# Predictions of a model fitted to DFT (not first-principles results)

compound & space group & case & method & ionization energy [eV] \\
\hline
MnLaSrAsO$_{6}$ (0 1 0) surface & Pc, monoclinic & - & ML-DFT-r2SCAN & 4.8 \\
cesium scandium telluride (CsScTe$_{2}$) & R$\bar{3}$m, rhombohedral & (01$\bar{1}$11) face & ML-DFT-r2SCAN & 4.0 \\
radium indium chromium sulfide (Ra$_{2}$InCrS$_{5}$) & Pnma, orthorhombic & (1 0 0) face & ML-r2SCAN+rVV10 & 5.0 \\
calcium tin vanadium oxide (CaSnV$_{2}$O$_{8}$) & I$\bar{4}$m2, tetragonal & (1 0 0) face & ML-DFT-r2SCAN & 7.9 \\
potassium strontium fluoride (K$_{2}$Sr$_{5}$F$_{12}$) & R$\bar{3}$m, rhombohedral & (0001) face & ML-r2SCAN+rVV10 & 6.5 \\
Mn4PtNi2B4S12 & P-1 & (001) surface & ML-r2SCAN+U & 5.7 \\
MnLaCaSbO$_{6}$ (0 1 0) surface & Pc, monoclinic & - & ML-DFT-r2SCAN & 4.8 \\
cesium copper gallium telluride (Cs$_{4}$CuGaTe$_{4}$) & Cmcm, orthorhombic & (1 0 0) face & ML-DFT-r2SCAN & 3.2 \\
AlMgCaNaS$_{4}$ (0 1 0) surface & Pc, monoclinic & - & ML-DFT-PBEsol & 5.6 \\
Li$_{3}$GeSe$_{3}$ (1 1 0) surface & P$\bar{1}$, triclinic & - & ML-r2SCAN+rVV10 & 5.4 \\
WNiBiNaO$_{6}$ (0 1 0) surface & Pc, monoclinic & - & ML-DFT-r2SCAN & 6.2 \\
CTe$_{2}$ (1 0 0) surface & Cmce, orthorhombic & - & ML-r2SCAN+rVV10 & 5.2 \\
strontium beryllium antimonide (SrBe$_{2}$Sb$_{2}$) & P$\bar{3}$m1, trigonal & (10$\bar{1}$1) face & ML-r2SCAN+rVV10 & 3.7 \\
yttrium gallium nitride (YGa$_{4}$N$_{5}$) & Cmc2$_{1}$, orthorhombic & (1 0 0) face & ML-DFT-r2SCAN & 4.7 \\
double perovskite BiNaCs$_{2}$Cl$_{6}$ (1 0 0) surface & - & - & ML-r2SCAN+rVV10 & 6.0 \\
Ce$_{2}$N$_{2}$Te (0 0 1) surface & I4/mmm, tetragonal & - & ML-DFT-r2SCAN & 5.9 \\